Estimates, from a fitted model

compound | ML-estimated Young's modulus [GPa]
Dy2NiSn6 = 100
TiFeNi = 180
Co0.15Fe0.85Ge = 190
Fe5B1.99P1.01 = 270
Rh0.06Tc0.94O2 = 230
Hf5Sn2C3 = 250
MnRhNi = 210
MoC = 546
Lu4AlC3 = 180
Ta0.77V0.23C = 502
WSn3O7 = 56
Ba2GdReO6 = 170
Zr0.75Al0.25N = 390
ZrC0.9405N0.0495 (Fm-3m) = 410
Nb1.52Mn1.48 = 230
HfNbFeTiVC5 = 390
Lu0.19Sc0.81MnSi = 180
GdAl0.7Si1.3 = 130
Yb0.92S0.08P = 110
Ti0.62Fe2.38 = 200
Ge0.15Fe3.85N0.95 = 130
TaHf4CO4 = 290
Fe2WSi4 (Immm) = 330
MnNi5H2C = 160
LaNiP = 120
Ba0.92Ni4Sn11Sb = 100
ZrP0.1Ti0.9Mn = 140
Yb0.98Sc0.02 = 24
Ti0.51W0.49C = 520
KVC = 64
ZrNiBi = 130
Zr5N3 = 250